# Predictions of a model fitted to DFT for materials that may not exist

[ML-r2SCAN] Sr2CrNbN4 (P2/m): predicted minimum direct band gap = 0.4 eV
[ML-r2SCAN+U] NaNp4Cl12 (P-1): predicted minimum direct band gap = 0.3 eV